Properties predicted by machine learning for known or invented materials (not calculations)

With ML-r2SCAN+rVV10, we obtain for Y₃PtO in Cmcm a predicted band gap of 0.00 eV.
With ML-r2SCAN, we obtain for CoGa7Ge8O28 in P1 a predicted band gap of 1.63 eV.